Neural-network predictions.

| Formula | Symmetry | System | Method | Remark | Result |
|---|---|---|---|---|---|
| ZnSnTeO6 | P42nm | - | ML-r2SCANh | - | ΔH_f -1.47 eV per atom |
| In0.3125Al0.6875As0.6875P0.3125/Al0.75Ga0.25As0.6875Sb0.3125, coherently strained to (001)-oriented GaAs | - | - | ML-HSE06 + spin-orbit coupling | this method failed a lab check | conduction band offset (Al0.75Ga0.25As0.6875Sb0.3125 relative to In0.3125Al0.6875As0.6875P0.3125) 0.02 eV |
| Sb | R-3m | dilute Ta solute | ML-r2SCAN+rVV10 | - | solution energy E_sol (elemental solute reference) 2.27 eV |
| CuYS2 | #10 | (100) surface | ML-r2SCAN+rVV10 | - | surface energy per unit area 0.60 J/m2 |